## Al2LiF7(100) surface (space group P21/c)
ML-r2SCAN+U results
ionisation energy: 9.88 eV

## PtRuTi2 (space group Fm-3m)
ML-DFT-r2SCAN results
intraband plasma frequency: 5.09 eV

## crystalline TiVN2 on amorphous HfO2
ML-DFT-r2SCAN results
remark: a learned potential made the glass; this method failed a lab check
effective gate work function φm,eff: 3.88 eV

## non-crystalline Sn–Ge–Te (18 at.% Sn, 31 at.% Ge and 51 at.% Te)
ML-r2SCAN+rVV10 results
remark: a learned potential made the glass
formation energy per atom: -0.02 eV per atom

## elemental magnesium (Mg) (space group C2/m), iridium dissolved at low concentration
ML-r2SCAN+rVV10 results
E_sol relative to the pure solute element: -1.03 eV

## crystalline WYN2 gate electrode on a-SiO2
ML-DFT-r2SCAN results
remark: a learned potential made the glass; this method failed a lab check
effective gate work function φm,eff: 3.59 eV

## Mn2Co (space group Pbcn)
ML-DFT-r2SCAN results
B0: 118 GPa

## monolayer bismuth selenide contacted by vanadium ditelluride
ML-r2SCAN+rVV10 results
work per unit area to rigidly separate the interface: 0.26 J m-2

## Ga6CuLa2 (space group Fm-3m)
ML-DFT-r2SCAN results
formation energy: -0.60 eV per atom

## silver(111)/BiAlO3(11-20) Schottky contact
ML-r2SCAN+rVV10 with HSE06 band edges results
remark: this method failed a lab check
n-type Schottky barrier height: 0.84 eV

## Sn2Mg3Ac2O10 (space group C2/c)
ML-DFT-r2SCAN results
total (electronic + ionic) dielectric constant: 19.7

## C9H14Br2N4 (space group P21/m)
ML-HSE06 with spin-orbit coupling where it matters, averaged at 300 K, over all directions results
average hole effective mass (HSE06): 4.6 m0

## RhV6MnO16 (space group P2221)
ML-r2SCAN+U results
CBM effective mass: 5.9 m0

## Cr4S5(110) surface (space group I4/m)
ML-DFT-r2SCAN results
work function Φ: 4.92 eV

## zinc hexafluorostannate (01-12)/cubic carbon(110), lattice match 2
ML-r2SCAN+rVV10 with HSE06 band edges results
valence band offset Ev(ZnSnF6) − Ev(C): -3.81 eV

## SnSiS3 (space group C2/m), V_{Si} migration, ion charge: 1, path: the easiest
ML-r2SCAN on a learned potential's paths results
migration barrier: 1.11 eV

## Ta3Pb gate electrode on a-Al2O3
ML-DFT-r2SCAN results
remark: a learned potential made the glass; this method failed a lab check
effective gate work function φm,eff: 4.25 eV

## Pr4Cs4Te4Br7Cl (space group R3)
ML-r2SCAN+rVV10 results
G: 9.6 GPa

## Rb2GeW3O12 (space group P4332)
ML-r2SCAN+D4 results
G: 78 GPa

## Cu2Ba3SO8(310) surface (space group I4/m)
ML-DFT-r2SCAN results
ionisation energy: 4.62 eV

## CoTc3Hf3 (space group Cmcm)
ML-DFT-r2SCAN results
G: 74 GPa

## MgAg(100)/barium hydride (100) Schottky contact
ML-r2SCAN+rVV10 with HSE06 band edges results
remark: this method failed a lab check
n-type Schottky barrier height: 1.19 eV

## C10H20Cl2N2O2Si2 (space group P21/c)
ML-r2SCAN+rVV10 results
CBM effective mass: 5.6 m0

## Sn3RaO4(10-12) surface (space group P-62c), from the bulk band edges
ML-DFT-r2SCAN results
ionisation energy: 4.65 eV